These calculated values have been blurred a little, so none is exact.

Question: For substitutional Mg on the Ge site at the GaAs/Ge(110) interface (1.46×10¹⁴ per cm²), what is the energy of segregation from the germanium interior to the interface in approximate DFT-r2SCAN? Answer: -0.34 eV.
When the F interstitial at the interface between the Si layer and the underlying Si$_{0.75}$Ge$_{0.25}$(001) (1.66×10¹⁴ per cm²) (remark: the alloy is an ordered stand-in) is treated with approximate DFT-r2SCAN, the energy difference, interstitial in the Si interior minus principal interface site is 0.04 eV.
For C on O's site next to Nb on Hf's site in monoclinic HfO2 (P21/c) (remark: C_O–Nb_Hf(+5) may not be converged), approximate PBE0 gives the E(4+/5+) - E$_{VBM}$ as 2.77 eV.
Note on monoclinic HfO$_{2}$(11$\bar{1}$) contacted by bct In(001) (remark: this method failed a lab check: a barrier's change between two metals on one substrate): Schottky barrier to the conduction band with approximate r2SCAN+rVV10 with HSE06 band edges is about 1.8 eV.
Q: What is the approximate r2SCAN+rVV10 with HSE06 band edges band offset CBM(SnSe$_{2}$) − CBM(PtTeS) for SnSe$_{2}$/PtTeS bilayer? A: about 0.1 eV.
If you need the E(3-/-) - E$_{VBM}$ for germanium on the lanthanum site complexed with yttrium on the lanthanum site in hexagonal lanthanum(III) oxide (remark: Ge_La–Y_La(-1) has rearranged away from the named sites; the host may rearrange around Ge_La–Y_La(-1); the host may rearrange around Ge_La–Y_La(-3)), approximate PBE0 gives 4.96 eV.
[approximate DFT-r2SCAN] The migration barrier along [0 0 1] for fluorine interstitial migration in WC-type tantalum(III) nitride (remark: In r2SCAN a form with the displaced host atom further from the guest, or the host further rearranged, lies up to 1.2 eV below the lowest compact form) is 4.12 eV.
Modelling the BiScO$_{3}$/AgTaO$_{3}$ interface on a (001) BiScO$_{3}$ substrate (remark: this method failed a lab check: barrier for electrons) with approximate dielectric-dependent hybrid + spin-orbit coupling, one finds that the band offset CBM(AgTaO$_{3}$) − CBM(BiScO$_{3}$) is about -0.29 eV.
The entry for aluminum on the gallium site complexed with magnesium on the gallium site in beta-gallia (C2/m) records the approximate DFT-HSE06 E(-/0) - E$_{VBM}$ as about 1.0 eV.
At the approximate HSE06 (VASP, unrelaxed) level, the impurity segregation energy from the bulk for the phosphorus atom replacing silicon at film site 8, with 4 titanium and 5 silicon neighbours, in wide sample 4 of an amorphous Ti$_{0.50}$Si$_{0.50}$ contact to silicon is about -0.6 eV.
Approximate DFT-r2SCAN | Sb in place of As at the interface of Al0.25Ga0.75As on GaAs(001) (1.56×10¹⁴ per cm²) | interfacial segregation energy relative to bulk Al$_{0.25}$Ga$_{0.75}$As | -0.09 eV
This section concerns the ZrCu$_{5}$/Ge(111) contact (remark: this method failed its lab check), whose Schottky barrier to the valence band in approximate r2SCAN with HSE06 band edges is about 0.3 eV.
Based on approximate r2SCAN+rVV10 with HSE06 band edges, the Schottky barrier to the conduction band for Bi(0001) on a CaZrO$_{3}$(001) substrate is estimated at 2.12 eV.
